Formula	Symmetry	Functional	Result
Zn4Zr3TiN8	P3m1, trigonal	ML-r2SCAN	ε_elec from r2SCAN 8.5
type-d KCuF3	-	ML-HSE06	optical dielectric constant 2.36
SbTiF6	P-1	ML-r2SCAN+U and HSE06	optical dielectric constant 2.60
Hg2BeO3	Cmc21, orthorhombic	ML-r2SCAN	optical dielectric constant 7.03
K2MnP	Cmcm, orthorhombic	ML-r2SCAN	ε_elec from r2SCAN 6.57
GeNb2O6	R3m, rhombohedral	ML-r2SCAN	optical dielectric constant 5.30
TlMnGaF6	P312, trigonal	ML-HSE06	optical dielectric constant 2.25
SrTiO3	Pna21, orthorhombic	ML-r2SCAN	optical dielectric constant 5.35
Sr7Sc6Tl2O19	P-1, triclinic	ML-HSE06	optical dielectric constant 4.06
RbZnAs	P63/mmc, hexagonal	ML-r2SCAN	ε_elec from r2SCAN 8.3
SrTiN2	P4/nmm, tetragonal	ML-r2SCAN and r2SCAN+rVV10	optical dielectric constant 7.00
K9ZnAg7P14O44	C2, monoclinic	ML-r2SCAN	optical dielectric constant 2.63
KZrF5·H2O	P21/c, monoclinic	ML-r2SCAN	optical dielectric constant 2.13
PdHf2O6	C2/c, monoclinic	ML-HSE06	optical dielectric constant 5.61
Lu2ZrO5	C2/c	ML-r2SCAN	optical dielectric constant 4.10
AgCd2CoS4	I-42m, tetragonal	ML-r2SCAN	ε_elec from r2SCAN 8.5